Calculated results with some random noise added

TiC (Fm-3m), interstitial nitrogen diffusion, rock-salt by approximate r2SCAN → migration barrier (in all three dimensions) 2.71 eV
Ti (P63/mmc), vacancy-mediated Mn_Ti (V_Ti partner), hcp by approximate r2SCAN → migration enthalpy (within the (0 0 1) plane) 1.36 eV
monoclinic ZrO2, C_int with charge +4 by approximate HSE06 → long-range migration barrier (along [0 0 1]) 0.9 eV
TiO2 (I41/amd), La migration by the interstitial mechanism, anatase, charge +3 by approximate HSE06 → energy barrier for diffusion (excluding formation) (within the (0 0 1) plane) 1.57 eV